# Neural-network predictions for materials that may not exist (not calculations)

According to ML-r2SCAN with HSE06 band edges, N on O's site in K2LaTa5O15 (P3m1) (remark: further charges may be stable) has a (0/-) charge transition level above the VBM of 1.65 eV.
At the ML-r2SCAN with HSE06 band edges level, Fe_Hf in hafnium tin oxide (HfSnO4) (No. 65) (remark: further charges may be stable) shows a (0/-) charge transition level above the VBM of 1.39 eV.